Output of a DFT surrogate for materials that may not exist (not calculations).

tetragonal Fr₃WCl₇ (P4/mbm); ML-r2SCAN+U+rVV10; formation enthalpy: -1.78 eV per atom